Task: estimate the ML-r²SCAN+rVV10 result for P-3m1 Co2AlSi2(0001) on I4/mmm La2O2Te(103) (remark: this method failed a lab check).
Answer: work per unit area to separate the interface into two free surfaces 1.17 J/m^2